Surrogate-model predictions

According to ML-predicted HSE06, Mg on In's site next to Te on As's site in CuAu-I ordered InGaAs2 in P-4m2 (an ordered alloy) has a stabilization energy of the pair in Mg_In(-1) + Te_As(+1) → Mg_In–Te_As(0) of 0.43 eV.
At the ML-HSE06 level, Nb on the B sublattice in the first coordination shell of Si at a site normally held by B in zinc-blende BAs shows a binding energy of the complex formed via Nb_B(+1) + Si_B(+1) → Nb_B–Si_B(+2) of -0.29 eV.
At the surrogate HSE06 level, Fe on Zn's site next to Si on In's site in InGaZnO4 in P2/m (an ordered alloy) shows an association energy for Fe_Zn(+1) + Si_In(+1) → Fe_Zn–Si_In(+2) of -0.21 eV.
According to estimated HSE06, an extra, interstitial F atom beside an extra, interstitial Co atom in β-Ga2O3 (remark: shallow levels aren't counted) has a transition level for +1/0 relative to the VBM of 2.95 eV.